Values estimated by a neural network for real and hypothetical materials (not calculations).

monoclinic LaAs2 (P2_1/c), substitutional Si on the As site by ML-HSE (remark: further charges may be stable) => trap level E_t − E_v (0/+1) 0.05 eV
In2AsP (P-4m2), interstitial Ho by ML-HSE (remark: further charges may be stable; 4f levels left out) => trap level E_t − E_v (0/+1) 0.87 eV